| Formula | Symmetry | Theory | Direct absorption at 589 nm [per μm] |
|---|---|---|---|
| monoclinic PaBa2Sb3 | C2/m, No. 12 | ML-r2SCAN+rVV10 shifted to the HSE06 gap | 43.5 |
| triclinic LiBi3O10P2 | P1, No. 1 | ML-r2SCAN shifted to the HSE06 gap | 0.0 |
| orthorhombic Fe4Nb4Mg4BO20 | Cmce, No. 64 | ML-r2SCAN+U shifted to the HSE06 gap | 0.2 |
| orthorhombic Cr2ZrTbIN4 | Pca2_1, No. 29 | ML-r2SCAN shifted to the HSE06 gap | 10.2 |
| usovite-type Cr2CuCaBa2F14 | - | ML-r2SCAN+U shifted to the HSE06 gap | 0.0 |
| monoclinic C8H7O2RbMo | C2/m, No. 12 | ML-r2SCAN+rVV10 shifted to the HSE06 gap | 0.0 |
| monoclinic AgBa2AsO | P2_1/m, No. 11 | ML-r2SCAN+rVV10 shifted to the HSE06 gap | 7.7 |
| Cs2KAmBr6 | Fm-3m | ML-r2SCAN+rVV10 shifted to the HSE06 gap | 0.0 |
| triclinic PdLi2As4O12 | P-1, No. 2 | ML-r2SCAN shifted to the HSE06 gap | 0.0 |
| NaSr4Ir3O12 | R3 | ML-r2SCAN shifted to the HSE06 gap | 33.1 |
| monoclinic CeSr2AsO6 | C2/m, No. 12 | ML-r2SCAN+U shifted to the HSE06 gap | 0.0 |
| rhombohedral VRbK2F6 | R-3m, No. 166 | ML-r2SCAN+U shifted to the HSE06 gap | 0.0 |
| triclinic As2Te2O | P-1, No. 2 | ML-r2SCAN+rVV10 shifted to the HSE06 gap | 19.9 |
| rhombohedral Ga6LiNaFr4F24 | R-3m, No. 166 | ML-r2SCAN shifted to the HSE06 gap + spin-orbit coupling | 0.0 |
| CsLi6ScCl10 | P2/c | ML-r2SCAN shifted to the HSE06 gap | 0.0 |
| monoclinic barium iodate | P2_1, No. 4 | ML-r2SCAN+rVV10 shifted to the HSE06 gap | 0.0 |
| GaNiAgS3 | C2/m | ML-r2SCAN+rVV10 shifted to the HSE06 gap | 0.6 |
| orthorhombic PbK2F4 | Pbam, No. 55 | ML-r2SCAN shifted to the HSE06 gap + spin-orbit coupling | 0.0 |
| triclinic C10H18O4Sn2 | P-1, No. 2 | ML-r2SCAN+rVV10 shifted to the HSE06 gap | 0.0 |
| monoclinic USrNaP3 | C2/c, No. 15 | ML-r2SCAN shifted to the HSE06 gap | 30.4 |
| monoclinic Zr2ON2 | P2_1/m, No. 11 | ML-r2SCAN shifted to the HSE06 gap | 0.0 |
| rhombohedral IrGaFe2O6 | R3, No. 146 | ML-r2SCAN+U shifted to the HSE06 gap | 4.5 |
| Ca2NbN3 | Cmce | ML-r2SCAN shifted to the HSE06 gap | 0.0 |